# Estimates from a network trained on simulations for known or invented materials

an ML model of a dielectric-dependent hybrid + spin-orbit coupling run on β-(Al0.25Ga0.75)2O3/β-Al0.75In0.25GaO3 heterojunction, pseudomorphic on β-Al0.25Ga1.75O3(−201) (remark: this method failed a lab check) finished: valence-band edge of β-Al0.5Ga1.5O3 above that of β-Al0.75In0.25GaO3 = -0.09 eV
an ML model of a dielectric-dependent hybrid + spin-orbit coupling run on PbZr0.25Ge0.75O3/Ba0.5Sr0.5HfO3 on KTaO3(001) (remark: this method failed a lab check) finished: valence-band edge of PbZr0.25Ge0.75O3 above that of Ba0.5Sr0.5HfO3 = 1.10 eV
an ML model of a dielectric-dependent hybrid + spin-orbit coupling run on Sr0.5Pb0.5HfO3/BaSnO3 heterojunction, pseudomorphic on SrZr0.5Hf0.5O3(001) (remark: this method failed a lab check) finished: valence-band edge of Sr0.5Pb0.5HfO3 above that of BaSnO3 = 1.28 eV
an ML model of a dielectric-dependent hybrid + spin-orbit coupling run on NaTa0.25Nb0.75O3/LaGa0.75In0.25O3 on K0.5Na0.5Ta0.75Nb0.25O3(001) (remark: this method failed a lab check) finished: valence-band edge of NaTa0.25Nb0.75O3 above that of LaGa0.75In0.25O3 = 0.04 eV
an ML model of a dielectric-dependent hybrid + spin-orbit coupling run on SrHfO3/K0.5Ag0.5NbO3 on K0.5Ag0.5NbO3(001) (remark: this method failed a lab check) finished: valence-band edge of SrHfO3 above that of K0.5Ag0.5NbO3 = -0.75 eV
an ML model of a dielectric-dependent hybrid + spin-orbit coupling run on K0.5Ag0.5TaO3/K0.5Na0.5Ta0.25Nb0.75O3 heterojunction, pseudomorphic on YLuO3(001) (remark: this method failed a lab check) finished: valence-band edge of K0.5Ag0.5TaO3 above that of K0.5Na0.5Ta0.25Nb0.75O3 = 0.04 eV
an ML model of a dielectric-dependent hybrid + spin-orbit coupling run on BaZr0.25Ti0.75O3/SrZr0.75Hf0.25O3 heterojunction, pseudomorphic on PbHf0.75Sn0.25O3(001) (remark: this method failed a lab check) finished: valence-band edge of BaZr0.25Ti0.75O3 above that of SrZr0.75Hf0.25O3 = 0.69 eV
an ML model of a dielectric-dependent hybrid + spin-orbit coupling run on PbZrO3/Ba0.5Ca0.5ZrO3 on SrSnO3(001) (remark: this method failed a lab check) finished: valence-band edge of PbZrO3 above that of Ba0.5Ca0.5ZrO3 = 1.32 eV
an ML model of a dielectric-dependent hybrid + spin-orbit coupling run on β-(Al0.375Ga0.625)2O3/β-In2S3 heterojunction, pseudomorphic on β-Al0.5In0.25Ga1.25O3(001) (remark: this method failed a lab check) finished: valence-band edge of β-Al0.75Ga1.25O3 above that of β-In2S3 = -0.37 eV
an ML model of a dielectric-dependent hybrid + spin-orbit coupling run on NaSbO3/K0.5Ag0.5TaO3 heterojunction, pseudomorphic on PrScO3(001) (remark: this method failed a lab check) finished: valence-band edge of NaSbO3 above that of K0.5Ag0.5TaO3 = -0.63 eV
an ML model of a dielectric-dependent hybrid + spin-orbit coupling run on PbHfO3/NaSbO3 on La0.5Y0.5ScO3(001) (remark: this method failed a lab check) finished: valence-band edge of PbHfO3 above that of NaSbO3 = 1.40 eV
an ML model of a dielectric-dependent hybrid + spin-orbit coupling run on BaTiO3/LaAlO3 heterojunction, pseudomorphic on AgTa0.75Nb0.25O3(001) (remark: this method failed a lab check) finished: valence-band edge of BaTiO3 above that of LaAlO3 = 0.19 eV